These calculated values have been blurred a little, so none is exact

At the approximate hybrid DFT (HSE06) level, Fe on Ga's site next to Li on Ga's site in beta-Ga2O3 [C2/m] shows an ε(+/0) − Ev of 1.41 eV.
At the approximate hybrid DFT (HSE06) level, Zr migration by the interstitial mechanism in InGaZnO4 [P2/m] (ordered crystalline, charge +4) (remark: In r2SCAN a form with the displaced host atom further from the guest, or the host further rearranged, lies up to 0.9 eV below the lowest compact form) shows a migration barrier along [0 1 0] of 1.49 eV.
According to approximate hybrid DFT (HSE06), the (Al_Sc + V_O) complex in cubic Sc2O3 [Ia-3, cubic] has an Ec − ε(0/−) of -0.23 eV.
According to approximate hybrid DFT (HSE06), the (N_O + W_Hf) complex in HfZrO4 [Pc, monoclinic] (an ordered alloy) (remark: a level of N_O–W_Hf may be missing) has a binding energy of the complex (energy cost of separating the pair) for N_O^• + W_Hf^•• -> (N_O–W_Hf)^••• of 0.69 eV.